# ML estimates for materials that may not exist (not first-principles results)

[ML-r²SCANh] Ba3ZnTiWO9 (P3m1) (remark: without LO-TO splitting): highest optical phonon frequency at Γ = 832 cm-1
[ML-r²SCAN+rVV10] NbH4F (I4/m, no. 87) (remark: without LO-TO splitting): highest optical phonon frequency at Γ = 2109 cm-1
[ML-r²SCAN+rVV10] ordered Ba0.8Sr0.2S (Immm, no. 71) (remark: without LO-TO splitting): highest optical phonon frequency at Γ = 239 cm-1
[ML-r²SCAN] Ti3SiPt2O12 (P21/c, no. 14) (remark: without LO-TO splitting): highest optical phonon frequency at Γ = 852 cm-1
[ML-r²SCAN] GaSr3C3 (Cmcm, no. 63) (remark: without LO-TO splitting): highest optical phonon frequency at Γ = 1484 cm-1
[ML-r²SCAN+rVV10] TbAgS2 (P-421m) (remark: without LO-TO splitting): highest optical phonon frequency at Γ = 316 cm-1
[ML-r²SCAN] ZnV2Nb2MgO12 (P42nm, no. 102) (remark: without LO-TO splitting): highest optical phonon frequency at Γ = 889 cm-1
[ML-r²SCAN+rVV10] C8H5NO5 (P21/c, no. 14) (remark: without LO-TO splitting): highest optical phonon frequency at Γ = 3304 cm-1
[ML-r²SCAN] ZnTlLiS2 (C222, no. 21) (remark: without LO-TO splitting): highest optical phonon frequency at Γ = 390 cm-1
[ML-r²SCAN+rVV10] bismuth sulfide iodide (BiSI) (P3m1, no. 156) (remark: without LO-TO splitting): highest optical phonon frequency at Γ = 260 cm-1
[ML-r²SCANh] Mg5BaGe6As12 (P-421m, no. 113) (remark: without LO-TO splitting): highest optical phonon frequency at Γ = 329 cm-1
[ML-HSEsol] Sr2H2O (Ibam) (remark: without LO-TO splitting): highest optical phonon frequency at Γ = 987 cm-1
[ML-r²SCAN] HgNaPO4 (Pnma, no. 62) (remark: without LO-TO splitting): highest optical phonon frequency at Γ = 1095 cm-1
[ML-r²SCAN] Sn5Al12CdO24 (Pmn21, no. 31) (remark: without LO-TO splitting): highest optical phonon frequency at Γ = 979 cm-1
[ML-r²SCAN] Mn2MgSr3O5S2 (I-4m2, no. 119) (remark: without LO-TO splitting): highest optical phonon frequency at Γ = 637 cm-1
[ML-r²SCAN] CsNaN2O6 (C2/c, no. 15) (remark: without LO-TO splitting): highest optical phonon frequency at Γ = 1429 cm-1